Estimates for ideal, clean interfaces

When I4/mmm ZrH2(112) on Fm-3m Au(100) is calculated with ML-predicted r2SCAN+rVV10, the ideal work of separation is 2.46 J/m^2.
When a tetragonal SnO2 (101)/orthorhombic PdF4 (110) stack is calculated with ML-predicted r2SCAN+rVV10, the ideal work of separation is 1.1 J/m^2.
We ran ML-predicted r2SCAN+rVV10 on Fm-3m Pd(111) on P63/mmc CaIn2P2(0001) (remark: this method failed a lab check: work of separation) and found that its ideal work of separation is 2.98 J/m^2.
When a cubic Xe (111)/orthorhombic Y3TaO7 (110) stack is calculated with ML-predicted r2SCAN+rVV10, the ideal work of separation is 0.24 J/m^2.
We ran ML-predicted r2SCAN+rVV10 on a hexagonal ZrB2 (0001)/cubic GaN (111)A stack (remark: this method failed a lab check: work of separation) and found that its ideal work of separation is 5.38 J/m^2.
We ran ML-predicted r2SCAN+rVV10 on a C49 ZrSi2 (010)/monoclinic As2Te3 (100) stack (remark: this method failed a lab check: work of separation) and found that its ideal work of separation is 2.19 J/m^2.
We ran ML-predicted r2SCAN+rVV10 on Fm-3m PtIn2(111) on P-3m1 BaMg2P2(0001) (remark: this method failed a lab check: work of separation) and found that its ideal work of separation is 1.64 J/m^2.
We ran ML-predicted r2SCAN+rVV10 on a face-centered cubic Pt (111)/L12 ThRh3 (110) stack and found that its ideal work of separation is 4.09 J/m^2.
When a tetragonal CuInSe2 (110)/rhombohedral double perovskite Ba2BiSbO6 (11-20) stack is calculated with ML-predicted r2SCAN+rVV10, the ideal work of separation is 0.64 J/m^2.
When a cubic MgAu (110)/cubic GaN (110) stack is calculated with ML-predicted r2SCAN+rVV10 (remark: this method failed a lab check: work of separation), the ideal work of separation is 2.46 J/m^2.
We ran ML-predicted r2SCAN+rVV10 on a PbFCl-type NdSF (001)/tetragonal PrOI (001) stack and found that its ideal work of separation is 0.45 J/m^2.
We ran ML-predicted r2SCAN+rVV10 on a hexagonal PdTe (0001)/tetragonal Sn (110) stack and found that its ideal work of separation is 1.98 J/m^2.
When a tetragonal Zr3Te (101)/hexagonal WSe2 (0001) stack is calculated with ML-predicted r2SCAN+rVV10 (remark: this method failed a lab check: work of separation), the ideal work of separation is 0.83 J/m^2.
When a rhombohedral Sr2NBr (10-14)/cubic Mg2Si (111) stack is calculated with ML-predicted r2SCAN+rVV10, the ideal work of separation is 0.94 J/m^2.
When Fm-3m Li2Te(111) on Fm-3m KH(100) is calculated with ML-predicted r2SCAN+rVV10, the ideal work of separation is 0.42 J/m^2.
We ran ML-predicted r2SCAN+rVV10 on an orthorhombic HfSi2 (010)/MgCu2-type ZrW2 (110) stack and found that its ideal work of separation is 4.64 J/m^2.
When Cmcm NiB(110) on P6/mmm VB2(10-12) is calculated with ML-predicted r2SCAN+rVV10, the ideal work of separation is 4.37 J/m^2.
We ran ML-predicted r2SCAN+rVV10 on a cubic YPd3 (111)/rhombohedral SnSb2Te4 (0001) stack (remark: this method failed a lab check: work of separation) and found that its ideal work of separation is 1.4 J/m^2.
We ran ML-predicted r2SCAN+rVV10 on the interface between CoAl (110) and PdSi (011) (remark: this method has passed no lab check, and failed one on pairs that react) and found that its ideal work of separation is 2.99 J/m^2.
We ran ML-predicted r2SCAN+rVV10 on a H-phase Ti2AlN (0001)/hexagonal AlB2 (0001) stack and found that its ideal work of separation is 7.07 J/m^2.
We ran ML-predicted r2SCAN+rVV10 on Pnma TiSi(001) on P63/mmc Co(0001) and found that its ideal work of separation is 3.69 J/m^2.
When a face-centered cubic Pd (110)/orthorhombic Cu3Sn (100) stack is calculated with ML-predicted r2SCAN+rVV10, the ideal work of separation is 3.26 J/m^2.
When a face-centered cubic Au (100)/antifluorite K2S (110) stack is calculated with ML-predicted r2SCAN+rVV10 (remark: this method failed a lab check: work of separation), the ideal work of separation is 0.83 J/m^2.
We ran ML-predicted r2SCAN+rVV10 on a tetragonal ZrH2 (101)/tetragonal PbTiO3 (100) stack (remark: this method failed a lab check: work of separation) and found that its ideal work of separation is 1.76 J/m^2.
When a hexagonal NbSi2 (0001)/hexagonal Ru (0001) stack is calculated with ML-predicted r2SCAN+rVV10, the ideal work of separation is 5.4 J/m^2.
When a cubic LaMg (110)/CsCl-type YbPd (111) stack is calculated with ML-predicted r2SCAN+rVV10, the ideal work of separation is 2.48 J/m^2.
We ran ML-predicted r2SCAN+rVV10 on a cubic PdCu3 (100)/TiSi2 (021) (Cmcm) stack and found that its ideal work of separation is 3.38 J/m^2.
We ran ML-predicted r2SCAN+rVV10 on P63/mmc Ta2AlC(0001) on I4/mcm V5Si3(101) and found that its ideal work of separation is 4.93 J/m^2.
When Fm-3m SnTe(110) on F-43m ScAuSn(110) is calculated with ML-predicted r2SCAN+rVV10, the ideal work of separation is 1.61 J/m^2.
When a trigonal Sb2Te (0001)/rhombohedral B (10-11) stack is calculated with ML-predicted r2SCAN+rVV10 (remark: this method failed a lab check: work of separation), the ideal work of separation is 1.82 J/m^2.
We ran ML-predicted r2SCAN+rVV10 on an anti-ThCr2Si2-type La2BiO2 (103)/body-centered cubic Nb (110) stack and found that its ideal work of separation is 2.1 J/m^2.
When a cubic Co2MnGa (111)/orthorhombic Ru5Si3 (010) stack is calculated with ML-predicted r2SCAN+rVV10, the ideal work of separation is 4.85 J/m^2.